Approximate values: calculated results with some random noise added.

At the approximate DFT-HSE06 level, the transition level below conduction band (0/-2) for the calcium–silicon complex (Ca_Hf–Si_Hf) in monoclinic hafnium(IV) oxide (remark: the host may rearrange around Ca_Hf–Si_Hf(0)) is about 4.24 eV.
With approximate DFT-HSE06, the transition level below conduction band (-1/-2) for the manganese–zinc complex (Mn_Ga–Zn_Ga) in GaN (gallium mononitride) is about 0.81 eV.
Estimated transition level below conduction band (+6/+4) for the sulfur–titanium complex (S_O–Ti_Hf) in m-hafnium(IV) oxide (remark: S_O–Ti_Hf(+6) may not be converged; the host may rearrange around S_O–Ti_Hf(+6)) (approximate DFT-HSE06): 5.18 eV.
System: the carbon–lithium complex (C_O–Liᵢ) in monoclinic gallium sesquioxide; functional: approximate DFT-HSE06; transition level below conduction band (+1/-1): 0.86 eV.
In this work, the transition level below conduction band (+1/0) for Ca on Hf's site next to N on O's site in monoclinic HfO2 (P21/c) at the approximate DFT-HSE06 level is 3.90 eV.
Approximate DFT-HSE06 predicts the transition level below conduction band (+1/0) for the yttrium–yttrium complex (Y_Al–Y_Al) in AlN (aluminium nitride) to be 5.7 eV.
For the carbon–fluorine complex (C_O–F_O) in monoclinic hafnium(IV) oxide (#14), the transition level below conduction band (+4/+2) expected from approximate DFT-HSE06 is 2.4 eV.
System: a phosphorus vacancy (V_P) in GaP (gallium monophosphide) (remark: v_P can rearrange into a lower defect); functional: approximate DFT-HSE06; transition level below conduction band (+1/-1): about 1.22 eV.
This section concerns the magnesium–phosphorus complex (Mg_Si–P_Si) in alpha-quartz silicon(IV) oxide (#154) (remark: the host may rearrange around Mg_Si–P_Si(+1)), whose transition level below conduction band (+1/0) in approximate DFT-HSE06 is about 6.63 eV.
The approximate DFT-HSE06 value of the transition level below conduction band (0/-1) for the arsenic–carbon complex (As_C–Cᵢ) in diamond (carbon) is 1.1 eV.
The table lists the approximate DFT-HSE06 transition level below conduction band (-1/-2) for the aluminum–tantalum complex (Al_Hf–Ta_Hf) in ferroelectric orthorhombic hafnium(IV) oxide as about 1.00 eV.
